Predictions of a model fitted to DFT for materials that may not exist:

We ran ML-r²SCAN on CaNi2Sn (R-3m) and found that its transverse contraction ratio is 0.29. When CsBa2As5O15 (Pc) is calculated with ML-r²SCAN, the transverse contraction ratio is 0.29. When Ta3PtMn4 (P-6) is calculated with ML-r²SCAN, the transverse contraction ratio is 0.27. We ran ML-r²SCAN on Zn4Fe3Ir (P4/mmm) and found that its transverse contraction ratio is 0.34.